Output of a DFT surrogate (not simulated directly):

formula	method	remark	n-type SBH [eV]
Sc (101̄0) contact to monolayer GaS	ML-r2SCAN+rVV10 with HSE06 band edges	this method failed a lab check	1.69